Machine-learning estimates for possibly hypothetical materials

formula  symmetry  case  functional  remark  result
La0.5Bi0.5AlO3/CaTiO3 heterostructure on K0.5Ag0.5TaO3(001)  -  -  an ML model of a dielectric-dependent hybrid+SOC  this method failed a lab check  electron barrier from the first layer into the second -0.53 eV
(1 1 0) Ca2IrPtN surface  No. 123  -  ML-DFT (r2SCAN)  -  work function 2.81 eV
MnSe  P63mc  -  ML-HSE06, on the structure from r²SCAN+rVV10  -  electronic permittivity 5.26
Sr3PdSb2  No. 62  carriers: electrons  ML-HSE06 with spin-orbit coupling where it matters, over all directions  -  electron effective mass 0.55 m_e
C6H8N2Al2S  No. 2  -  ML-r²SCAN+rVV10  -  electron effective mass 4.8 m_e
Mg3WC3  No. 63  -  ML-DFT (r2SCAN)  -  predicted band gap 0.00 eV
RbIO4  No. 62  -  ML-hybrid DFT (HSE06)  -  electronic permittivity 2.39
TaSe2/1L HfSe2  -  -  ML-r²SCAN+rVV10 with HSE06 band edges  this method failed a lab check  electron barrier 0.77 eV
(1 1 8) RbMgBi2 surface  No. 139  -  ML-DFT (r2SCAN)  -  work function 3.27 eV
(1 0 0) Hf4NiPt3 surface  No. 51  -  ML-DFT (r2SCAN)  -  surface energy 1.82 J/m2
Cs2Zn3F8  No. 65  -  ML-DFT (r2SCAN)  -  electron effective mass 0.46 m_e
a-Ta0.7Pr0.3O2.2/GaN gate stack  -  -  ML-r²SCAN with hybrid band edges  a learned potential made the glass; this method failed a lab check; 4f levels left out  electron barrier 1.57 eV